Estimated by a model fitted to DFT

ML-estimated HSE06 hybrid DFT run on monoclinic HfO2 (P21/c), tantalum incorporated on the hafnium sublattice neighboring interstitial sodium finished: binding energy of the complex for neutral pair from neutral constituents (positive = bound) = 0.89 eV
estimated HSE06 hybrid DFT run on alpha-Al2O3 (R-3c), Cl on O's site next to interstitial Fe finished: binding energy of the complex for Cl_{O}⁺ + Fe_{i}⁺ ⇌ (Cl_{O}–Fe_{i})²⁺ (positive = bound) = -0.3 eV